Properties predicted by machine learning for real and hypothetical materials (not calculations)

ML-r2SCAN+rVV10 run on C5H5Cl2CuNO (P2_1/c) finished: B0 = 17.9 GPa
ML-DFT (r2SCAN) run on largely disordered AlW on amorphous ZrO2 (remark: a learned potential made the glass) finished: unrelaxed work of separation = 2.97 J/m^2
ML-DFT (r2SCAN) run on Tb3NiAlS7 (P63) (remark: without LO-TO splitting) finished: ω_max(Γ) = 486 cm^-1
an ML model of a dielectric-dependent hybrid+SOC run on β-AlGaO3/β-Ga2O3 interface grown on β-In0.25Ga1.75O3(−201) (remark: this method failed a lab check) finished: valence band offset ΔEv (positive if lower in β-Ga2O3) = -0.15 eV
ML-r2SCAN+rVV10 run on NiAl(110)/ZrC(001) (rock salt structure) interface (remark: this method failed a lab check) finished: interfacial cleavage energy = 2.32 J/m^2
ML-r2SCAN+U run on O8P2RaU (C2/c) finished: conduction-band effective mass = 19.7 m_e
an ML model of a dielectric-dependent hybrid+SOC run on β-Al0.25In0.25Ga1.5O3/β-In0.25Ga1.75O3 on β-Al0.25Ga1.75O3(001) (remark: this method failed a lab check) finished: valence band offset ΔEv (positive if lower in β-In0.25Ga1.75O3) = 0.01 eV
ML-DFT (r2SCAN) run on Ra2ScCuSnO6 (C2) finished: r2SCAN high-frequency relative permittivity = 4.52
ML-DFT (r2SCAN) run on Pd3Rb2Se4(001) slab (Fmmm) finished: IP = 3.72 eV
ML-r2SCAN with HSE06 band edges run on ordered GaSb0.125As0.875 (F-43m), Si incorporated on the Ga sublattice, at the defect's most favorable μ limit (remark: further charges may be stable) finished: defect formation energy with EF halfway between the VBM and CBM = 0.38 eV
ML-hybrid DFT (HSE06) run on F6LiNiPd (P4_2nm) finished: estimated band gap Eg = 2.48 eV
ML-r2SCAN+rVV10 run on single-layer WSSe (Se side down) in contact with Tl(0001) finished: unrelaxed work of separation W_sep = 0.41 J/m^2